hexagonal Zn6Eu(BrF6)2 (P-6) has an ML-estimated unit-cell parameter a of approximately 9.34 Å.
hexagonal niobium aluminum gallium germanide (Nb5.061Al0.3696Ga0.0924Ge2.477) (P6_3/mcm) has an ML-estimated unit-cell parameter a of approximately 8.70 Å.
HfMnAsO (P4/nmm) has an ML-estimated unit-cell parameter a of approximately 3.609 Å.
tetragonal chromium tungsten oxide (CrWO4) (P4_2/mnm) has an ML-estimated unit-cell parameter a of approximately 4.474 Å.